(11-20) Ga3IO6 surface (R-3, rhombohedral)
functional: ML-r²SCAN
surface energy γ: 0.4 J/m²

(130) CsYZnTe3 surface (Cmcm, orthorhombic)
functional: ML-r²SCAN
surface energy γ: 0.3 J/m²